Surrogate-model predictions

Within ML-DFT (r2SCAN), Bi migration by the interstitial mechanism in HfO2 (P21/c) (monoclinic, charge +5) is found to have a migration barrier of 2.4 eV. Nᵢ migration in zinc blende cadmium telluride (q=-3) was studied in ML-DFT (r2SCAN), where its migration barrier equals 1.31 eV. Inᵢ migration in β-gallium oxide (q=+1) was studied in ML-predicted DFT (r2SCAN), where its migration barrier equals 0.97 eV. Within surrogate DFT (r2SCAN), Pdᵢ migration in zircon-type hafnium silicate (q=+1) is found to have a migration barrier of 0.52 eV. Within ML-predicted DFT (r2SCAN), the Mn–vacancy pair moving on the Ti sublattice in hcp titanium is found to have a migration barrier of 0.73 eV. Gaᵢ migration in tetragonal zirconia (q=+3) was studied in ML-estimated DFT (r2SCAN), where its migration barrier equals 1.93 eV. Fe migration by the interstitial mechanism in SnO (P4/nmm) (tetragonal, charge +2) was studied in estimated DFT (r2SCAN), where its migration barrier equals 0.67 eV. Within ML-predicted hybrid DFT (HSE06), the C–vacancy pair moving on the O sublattice in hexagonal lanthanum oxide (q=-2) is found to have a migration barrier of 2.27 eV. Within ML-estimated DFT (r2SCAN), Al migration by the interstitial mechanism in ZnSe (F-43m) (zinc-blende, charge -1) is found to have a migration barrier of 0.99 eV. The Pd–vacancy pair moving on the Rh sublattice in fcc rhodium was studied in ML-estimated DFT (r2SCAN), where its migration barrier equals 1.8 eV. Within ML-hybrid DFT (HSE06), Heᵢ migration in β-silicon nitride (q=+2) is found to have a migration barrier of 0.37 eV. Taᵢ migration in θ-alumina (q=+5) was studied in estimated DFT (r2SCAN), where its migration barrier equals 2.27 eV. Mn migration by the interstitial mechanism in GaSb (F-43m) (zinc-blende, charge +2) was studied in estimated DFT (r2SCAN), where its migration barrier equals 0.57 eV. Hfᵢ migration in garnet YAG (q=+4) was studied in ML-hybrid DFT (HSE06), where its migration barrier equals 1.63 eV. Beᵢ migration in diamond-cubic silicon (q=0) was studied in ML-DFT (r2SCAN), where its migration barrier equals 0.65 eV. W migration by the vacancy mechanism in GeO2 (P42/mnm) (rutile, on Ge's site, paired with a vacancy of Ge, charge -2) was studied in ML-predicted hybrid DFT (HSE06), where its migration barrier equals 3.43 eV. Crᵢ migration in ordered zinc blende SiGe (q=0) was studied in ML-predicted DFT (r2SCAN), where its migration barrier equals 0.8 eV. Within ML-DFT (r2SCAN), Auᵢ migration in rhombohedral yttrium oxyfluoride (q=-1) is found to have a migration barrier of 1.37 eV. Within estimated DFT (r2SCAN), Feᵢ migration in zinc blende ZnTe (q=+1) is found to have a migration barrier of 0.39 eV. Within ML-predicted hybrid DFT (HSE06), Mnᵢ migration in ordered ferroelectric HZO (q=+4) is found to have a migration barrier of 2.45 eV. Si migration by the interstitial mechanism in LaAlO3 (R-3c) (rhombohedral, charge +4) was studied in ML-predicted hybrid DFT (HSE06), where its migration barrier equals 2.4 eV. Caᵢ migration in zinc blende gallium phosphide (q=+2) was studied in ML-estimated hybrid DFT (HSE06), where its migration barrier equals 1.47 eV. Within ML-estimated DFT (r2SCAN), Zrᵢ migration in zinc blende indium phosphide (q=+1) is found to have a migration barrier of 1.73 eV. Within ML-estimated DFT (r2SCAN), Nᵢ migration in bixbyite yttrium oxide (q=-1) is found to have a migration barrier of 1.44 eV.